Machine-learning estimates, not calculations

Crystal	Method	Remark	Interfacial work of separation [J m-2]
orthorhombic Ir2Si (100) covered by hexagonal Co (10-10)	surrogate r2SCAN+rVV10	-	4.03
P-6m2 ZrTe(10-10) on P4/mmm NbIr(110)	surrogate r2SCAN+rVV10	-	2.2
cubic CsF (110) covered by orthorhombic PdGe (101)	surrogate r2SCAN+rVV10	this method failed a lab check: work of separation	0.39
orthorhombic NiGe (011) covered by orthorhombic TiSi (001)	surrogate r2SCAN+rVV10	-	2.17
I41/amd YSi2(103) on I4/mmm La2BiO2(101)	surrogate r2SCAN+rVV10	-	1.05
P63/mmc Ti(0001) on Fm-3m Rb2O(100)	surrogate r2SCAN+rVV10	this method failed a lab check: work of separation	0.46
cubic PbS (100) covered by cubic SnF3 (100)	surrogate r2SCAN+rVV10	-	0.25
rhombohedral BaTiF6 (11-20) covered by tetragonal SrCu2O2 (101)	surrogate r2SCAN+rVV10	-	0.61
Li(110) on NiSi(011) (MnP structure)	surrogate r2SCAN+rVV10	this method has passed no lab check, and failed one on pairs that react	2.6
cubic NdSe (100) covered by hexagonal Hf (10-11)	surrogate r2SCAN+rVV10	-	1.93
trigonal Ni2In3 (10-10) covered by hexagonal Ni3N (0001)	surrogate r2SCAN+rVV10	-	3.34
hexagonal Ti2AlC (0001) covered by orthorhombic CuTe (001)	surrogate r2SCAN+rVV10	-	2.47